Machine-learning estimates:

Task: estimate the ML-r²SCAN+rVV10 with HSE06 band edges result for Ir(111) on CaWO4(112) (scheelite structure).
Answer: Schottky barrier height for electrons 1.91 eV

Q: What does ML-r²SCAN+rVV10 with HSE06 band edges give for titanium aluminide (101) deposited on tetragonal zirconia-structured hafnium oxide (001)?
A: The Schottky barrier height for electrons is 1.47 eV.